{"formula": "F-43m ZnSe(110) on Im-3m Ta(110)", "xc": "ML-r²SCAN+rVV10", "remark": "this method failed a lab check", "work of separation [J/m²]": 2.49}
{"formula": "RbBe2I5", "sg": "#157", "xc": "ML-r²SCAN+rVV10", "estimated band gap [eV]": 4.14}